Machine-learning estimates for materials that may not exist (not first-principles results).

We ran ML-r2SCAN on intermetallic CaIrInSn (Amm2, No. 38) and found that its modulus of rigidity (G) is 37.8 GPa.
We ran ML-r2SCAN+U on Tm2Mn2O7 (P-4) and found that its bulk modulus is 202 GPa.
When As on Si's site in SiO2 (C2/c) is calculated with ML-r2SCAN with HSE06 band edges (remark: further charges may be stable), the charge-state transition level (0/+1) referenced to the VBM is 4.37 eV.
When the Ge–Ti antisite pair in titanium germanide (TiGe) (Pnma, No. 62) (charge: 0) is calculated with ML-r2SCAN, the energy cost of swapping two nearby atoms is 4.18 eV.
When Ti3O2N (Immm, No. 71) is calculated with ML-r2SCAN, the electrical resistivity at 300 K is 42.1 μΩ cm.
When the junction between Ge0.625Si0.375 and Ge0.0625Si0.9375, coherently strained to (001)-oriented Ge is calculated with ML-HSE06 with spin–orbit coupling (remark: this method failed a lab check), the CBO (Si0.9375Ge0.0625 relative to Si0.375Ge0.625) is -0.51 eV.
We ran ML-r2SCAN+rVV10 with HSE06 band edges on CuTe (001) (Pmmn) on top of MgSb2O6 (100) (P42/mnm) (remark: this method failed a lab check) and found that its electron injection barrier is -0.04 eV.
When scandium titanium nitride (ScTi4N4) (P-3m1, No. 164) is calculated with ML-PBEsol, the heat of formation is -1.84 eV atom⁻¹.
When the (041) Ni2Se4Br surface (Cmcm, No. 63) is calculated with ML-r2SCAN+rVV10, the surface formation energy is 0.37 J m⁻².
When SnIn2Tl5HfSr3 (P1, No. 1) is calculated with ML-r2SCAN, the bulk modulus is 41.2 GPa.
We ran ML-r2SCAN+rVV10 on Na (110) in contact with BAs (110) (zinc blende type) (remark: this method failed a lab check) and found that its work of separation (WoS) is 1.17 J m⁻².
We ran ML-r2SCAN on intermetallic Al3Cr7 (C2/m, No. 12) and found that its plasma frequency ωp is 1.72 eV.
We ran an ML model of a learned potential on Al0.5Mg0.35Ta0.15O1.475 glass and found that its ρ is 4.10 g/cm³.
We ran ML-r2SCAN+rVV10 on the LaPt2 (111) (Fd-3m)/BiVO4 (010) (C2/c) interface (remark: this method failed a lab check) and found that its work of interfacial separation is 2.54 J m⁻².
When InSiSe3 (P-31m, No. 162) is calculated with ML-r2SCAN, the r2SCAN electronic dielectric constant is 7.57.
When a (0001) slab of scandium nickel boride (Sc2Ni6B) (R-3m, No. 166) is calculated with ML-r2SCAN, the work function Φ is 4.32 eV.
When SiO2/HfO2 (amorphous, oxide dipole layer with Te/V = 50/50) is calculated with ML-r2SCAN (remark: a learned potential made the glass; this method failed a lab check; the HfO2 is largely crystalline), the threshold voltage shift is -0.665 V.
We ran ML-r2SCAN on a (111) slab of strontium indium oxide (Sr5In6O14) (Cmc21, No. 36) and found that its surface formation energy is 0.99 J m⁻².
When the (102) intermetallic Y2Pt9Zn surface (P4/mmm, No. 123) is calculated with ML-r2SCAN, the work function Φ is 4.42 eV.
When C (0001) (P63/mmc) on top of CaAgP (10-10) (P-62m) is calculated with ML-r2SCAN+rVV10 with HSE06 band edges (remark: this method failed a lab check), the electron injection barrier is 0.35 eV.
When Zr0.88Hf0.12O2 glass is calculated with ML-r2SCAN with HSE06's shift (remark: a learned potential made the glass; this method failed a lab check), the estimated E_Tauc is 5.07 eV.
We ran ML-r2SCAN with HSE06 band edges on substitutional Al on the Ge site in Ag2GeS3 (Cmc21, No. 36) (at the chemical potential limit most favorable to the defect) (remark: further charges may be stable) and found that its defect formation energy at mid-gap is 0.34 eV.
When zinc metatitanate (R3c, No. 161) is calculated with ML-HSE06, the ε∞ is 5.01.
We ran ML-r2SCAN on the (0001) Ba2BPt2 surface (P-3m1, No. 164) and found that its work function Φ is 2.70 eV.
When scandium iridium silicide (ScIr3Si2) (Imm2, No. 44) is calculated with ML-PBEsol, the heat of formation is -0.90 eV atom⁻¹.
We ran ML-r2SCAN on Mg2SrBa3Te2O12 (R3m, No. 160) and found that its ε∞ is 3.69.
We ran ML-r2SCAN on intermetallic SmMg2Ga4 (Immm, No. 71) (remark: 4f levels left out) and found that its estimated band gap Eg is 0.00 eV.
When I41/amd ZrSiO4(110) on I-42d CaGeN2(100) is calculated with ML-r2SCAN+rVV10 with HSE06 band edges, the VBO (ZrSiO4 relative to CaGeN2) is -2.60 eV.
We ran ML-r2SCAN+rVV10 on two-layer TiNbS4 (remark: this method failed a lab check) and found that its interlayer separation energy is 0.349 J m⁻².
We ran ML-r2SCAN+rVV10 on R-3m RbLaS2(10-11) on F-43m AlP(110) (remark: this method failed a lab check) and found that its work of interfacial separation is 0.54 J m⁻².
When the SiGe (110) (F-43m)/InP (100) (F-43m) interface, fit 2 is calculated with ML-r2SCAN+rVV10 (remark: this method failed a lab check), the work of interfacial separation is 1.87 J m⁻².
When β-Ga2O3/β-Al1.5In0.5O3 on β-Al0.25Ga1.75O3(010) is calculated with an ML model of a dielectric-dependent hybrid with spin–orbit coupling (remark: this method failed a lab check), the VBO (β-Ga2O3 relative to β-Al1.5In0.5O3) is 0.22 eV.